# Approximate values from a learned model for materials that may not exist (not first-principles results)

Formula  Space group  System  Method  Remark  Result
ScCrMo<sub>2</sub>O<sub>8</sub>  Cmm2  -  ML-r2SCAN+U  -  compression modulus 224 GPa
Mg3TeO6  R-3  Li on Mg's site  ML-HSE06 hybrid DFT  further charges may be stable  E(0/−1) - E<sub>VBM</sub> 1.06 eV